## Sr2Sb2O2S3 [C2/m]
ML-r2SCAN + spin-orbit coupling results
conduction band spin splitting parameter αc: 0.000 eV Å

## TaBPOF9 [P21/c, No. 14]
ML-r2SCAN + spin-orbit coupling results
conduction band spin splitting parameter αc: 0.000 eV Å